Properties predicted by machine learning for known or invented materials.

formula, space group, theory, predicted energy gap [eV]
C12H14CoRh4O6, P2, ML-HSE06 hybrid DFT, 2.1
Li₃₁MnO₈Cl₁₆, #99, ML-HSE06 hybrid DFT, 2.2
Ra₃O₂Br, #11, ML-HSE06 hybrid DFT, 0.0
ScCo2RhC, P4/mmm, ML-HSE06 hybrid DFT, 0.0